Estimates, from a fitted model

# ML-estimated C_11 [gigapascals]; ML-estimated melting temperature T_m [K]; ML-estimated volume per atom V₀ [Å³/atom]; ML-estimated characteristic Debye temperature [K]; ML-estimated ΔH_f [eV/atom]
VCl₅ (vanadium(V) chloride) (space group #194) = 14.5, 310, 26, 168, -1.08
Ta0.94Hf0.06 = 270, 3000, 18.4, 259, -0.03
Ga₀.₄₉₉Sn₄.₄₉₁C₁.₉₁Au₃.₁ = 116, 760, 21, 171, 0.16
CuBV = 368, 1800, 10.1, 614, -0.38
TlCl0.97F0.03 = 38.8, 650, 30, 133, -1.07
AgNi = 188, 1300, 13.9, 291, 0.15
Mg4N6O19 (space group P3) = 61, 700, 11.9, 370, -1.11
Sc3V3WO15 = 207, 1700, 12.5, 457, -2.91
AlCu₂Fe = 152, 1200, 12.4, 371, -0.13
FeSe₃Tl₃ = 27.9, 710, 28, 124, -0.38
Zr₀.₀₆Ti₀.₉₄C₀.₉₁ = 502, 3200, 10.8, 898, -0.97
Pt0.16Re0.84 = 591, 2900, 14.7, 394, -0.14
Rh₀.₈₉Au₀.₁₁ = 377, 1900, 14.1, 402, 0.04
DyMnNO = 230, 2000, 13.0, 369, -2.13
AsInS₄ = 36.2, 900, 25, 203, -0.35
Rb₀.₅K₀.₅MnF₃ = 114, 1200, 15.1, 385, -3.03
Cl₆Se (space group #229) = 12.6, 260, 28, 150, -0.30
Al₃Eu = 121, 1400, 21, 345, -0.35
Na5Te3 = 39.1, 1100, 30, 201, -1.01
F2 = 6.3, 78, 15.2, 157, -0.22
Pt₀.₉₉₇₇Al₀.₀₀₂₃ = 345, 2000, 15.1, 236, 0.01
AsPt = 210, 1200, 17.0, 196, -0.43
B₂CuMo₂ = 460, 2100, 10.7, 592, -0.36
Gd₂O₄Zn = 198, 2100, 14.5, 367, -3.21